# Estimates from a network trained on simulations for real and hypothetical materials

We ran ML-r²SCAN on HgZnS2 (I-42d) and found that its Debye temperature Θ_D based on the mean phonon frequency ⟨ω⟩ is 344 K.

When RbUO3I (P2_1/m) is calculated with ML-r²SCAN, the Debye temperature Θ_D based on the mean phonon frequency ⟨ω⟩ is 472 K.